Estimated by a model fitted to DFT

ML-predicted HSE06 run on tungstenite (WS2) (P63/mmc), interstitial Ni next to interstitial Ni finished: binding energy (positive if they attract) (between neutral defects) = 0.18 eV